Values estimated by a neural network for real and hypothetical materials (not calculations)

Compound & Space group & Functional & Total intensity of the IR-active modes [km/mol] \\
\hline
monoclinic BaGe$_3$O$_{10}$Sc$_2$ & P2$_1$/m, monoclinic & ML-r2SCAN meta-GGA & 12362 \\
Cu2MgSnS4 & Pmn21 & ML-r2SCAN meta-GGA & 1794 \\
orthorhombic CoGaO$_4$Sc & Imma, orthorhombic & ML-r2SCAN+U and HSE06 & 5396 \\
monoclinic As$_4$Co$_3$F$_6$O$_6$ & C2/m, monoclinic & ML-r2SCAN+U and HSE06 & 8305 \\
Rb4O3 & P21/m & ML-r2SCAN+rVV10 and r2SCAN & 1747 \\
triclinic Li$_2$NiO$_8$Se$_2$ & P$\bar{1}$, triclinic & ML-r2SCAN+U and HSE06 & 5963 \\
monoclinic Ag$_9$F$_{21}$GeTi$_2$ & P2$_1$, monoclinic & ML-PBEsol+U & 7786 \\
Sr3CaNi12O24 & R-3 & ML-r2SCAN+U and HSE06 & 20146 \\
AuInO3 & Cmmm & ML-r2SCAN meta-GGA & 2859 \\
orthorhombic Ge$_3$Se$_4$ & P2$_1$2$_1$2$_1$, orthorhombic & ML-r2SCAN+rVV10 and r2SCAN & 1345 \\
tetragonal Ca$_4$SrTe$_5$ & I4/mmm, tetragonal & ML-r2SCAN+rVV10 and r2SCAN & 2547 \\
C16H17NO6 & P-1 & ML-r2SCAN+rVV10 and r2SCAN & 13089 \\
hexagonal CrMoSe$_4$ & P$\bar{6}$m2, hexagonal & ML-r2SCAN+rVV10 and r2SCAN & 251 \\
NaLi2BO3 & Pnma & ML-r2SCAN meta-GGA & 3537 \\
triclinic Ba$_4$O$_{30}$Ru$_5$Y$_6$ & P1, triclinic & ML-r2SCAN meta-GGA & 30918 \\
BaMg2P2 & P-3m1 & ML-r2SCAN+rVV10 and r2SCAN & 2518 \\
orthorhombic BeHgS$_2$ & Pna2$_1$, orthorhombic & ML-r2SCAN meta-GGA & 2040 \\
orthorhombic Ba$_2$CaF$_{11}$Pa & Immm, orthorhombic & ML-r2SCAN meta-GGA & 4216 \\
Sr4HgF10 & I4/m & ML-r2SCAN meta-GGA & 3229 \\
Tl2LaNpS4 & P2/m & ML-r2SCAN+rVV10 and r2SCAN & 3407 \\
TlCu2PS4 & I-42m & ML-r2SCAN meta-GGA & 2474 \\
rhombohedral LaTe$_2$Tl & R$\bar{3}$m, rhombohedral & ML-r2SCAN+rVV10 and r2SCAN & 836 \\
NiAsF5 & P-1 & ML-r2SCAN+U and HSE06 & 2110 \\
monoclinic AsInO$_4$ & P2$_1$/c, monoclinic & ML-r2SCAN+U and HSE06 & 3748 \\